{"formula": "AgBiSe2", "sg": "I41/amd", "case": "(110) surface", "xc": "ML-RPBE", "adsorption energy of O by RPBE [eV]": 1.9}
{"formula": "Y6NbO12", "sg": "R-3", "case": "Nb and Y on each other's sites, charge: 0", "xc": "ML-DFT-r2SCAN", "energy to exchange two nearby atoms [eV]": 1.0}
{"formula": "Sn11Si18Bi3", "sg": "P1", "case": "Bi_Si–Si_Bi double antisite, charge: 0", "xc": "ML-DFT-r2SCAN", "energy to exchange two nearby atoms [eV]": 0.3}
{"formula": "LiAl2NbN4", "sg": "Pmn21", "case": "neutral vacancy on the N sublattice, N-rich", "xc": "ML-DFT-r2SCAN", "formation energy [eV]": 4.6}
{"formula": "orthorhombic Ni3B (011) on monoclinic Y2MoO6 (010)", "xc": "ML-r2SCAN+rVV10", "remark": "this method failed a lab check", "work of separation [J/m²]": 1.7}
{"formula": "Ag2Al2TeS3", "sg": "C2", "xc": "ML-DFT-r2SCAN", "mean lattice thermal conductivity with one isotope of each element at 300 K by the Boltzmann equation in r2SCAN [W/(m K)]": 0.8}
{"formula": "TiSi electrode on a-HfSiO4", "xc": "ML-DFT-r2SCAN", "remark": "a learned potential made the glass", "unrelaxed work of separation [J/m²]": 1.5}
{"formula": "YAgCd2", "sg": "Cmcm", "xc": "ML-DFT-r2SCAN", "bulk modulus [GPa]": 73}